Estimates for ideal, clean interfaces

Formula  Theory  Remark  Work of separation [J/m2]
orthorhombic LaRh(010) deposited on hexagonal ZrNi3(10-10)  surrogate r²SCAN+rVV10  -  2.7
Pnma HfSi(001) on I4/mcm Ir3Si(101)  surrogate r²SCAN+rVV10  -  4
tetragonal CuAlSe2(101) deposited on tetragonal SmSF(001)  surrogate r²SCAN+rVV10  -  0.4
P-3m1 SiTe2(0001) on I41md TaP(001)  surrogate r²SCAN+rVV10  -  3.5
Pnma ZrPtGe(001) on Fm-3m Ir2P(100)  surrogate r²SCAN+rVV10  -  4.6
orthorhombic V3B4(001) deposited on tetragonal AlInP2(100) [zincblende (110)]  surrogate r²SCAN+rVV10  this method failed a lab check: work of separation  3
cubic SrS(100) deposited on tetragonal SrHCl(001)  surrogate r²SCAN+rVV10  -  0.6
tetragonal Pd4S(110) deposited on fcc Al(111)  surrogate r²SCAN+rVV10  -  4.3
fcc Rh(100) deposited on orthorhombic Li2PdO2(011)  surrogate r²SCAN+rVV10  this method failed a lab check: work of separation  1.3
tetragonal TaO2(100) deposited on trigonal AlPO4(10-10)  surrogate r²SCAN+rVV10  this method failed a lab check: work of separation  1.4
tetragonal Na2HgO2(001) deposited on cubic ScAuSn(100)  surrogate r²SCAN+rVV10  -  0.5
Fm-3m HfC(100) on P-3m1 TiTe2(0001)  surrogate r²SCAN+rVV10  -  0.8
tetragonal Ca4As2O(101) deposited on TiO2(101) [P42/mnm]  surrogate r²SCAN+rVV10  -  1.5
anti-ThCr2Si2-type Gd2BiO2(101) deposited on tetragonal Sn(110)  surrogate r²SCAN+rVV10  -  0.7
orthorhombic MoP2(021) deposited on hexagonal Ti(0001)  surrogate r²SCAN+rVV10  -  4.2
α2-Ti3Al(0001) deposited on rhombohedral Bi3Se4(0001)  surrogate r²SCAN+rVV10  -  2.8
Fd-3m MgRh2O4(110) on Fd-3m CoCr2O4(110)  surrogate r²SCAN+rVV10  -  4
Ibam Ba2ZnSb2(110) on R-3m RbSmSe2(10-14)  surrogate r²SCAN+rVV10  -  0.4
Pnma MgB4(101) on F-43m ZnSe(110)  surrogate r²SCAN+rVV10  -  1.2
D0a TaNi3(010) deposited on hexagonal AuSn(10-11)  surrogate r²SCAN+rVV10  -  3.6
hexagonal ZrB2(10-11) deposited on cubic ZrO2(111)  surrogate r²SCAN+rVV10  this method failed a lab check: work of separation  1.6
I-4 Cu2ZnSnS4(100) on R-3 La4Ti3O12(10-14)  surrogate r²SCAN+rVV10  -  1.4
bcc W(110) deposited on chalcopyrite AgAlTe2(101)  surrogate r²SCAN+rVV10  this method failed a lab check: work of separation  2
cubic PbTe(110) deposited on half-Heusler DyNiSb(110)  surrogate r²SCAN+rVV10  -  1.5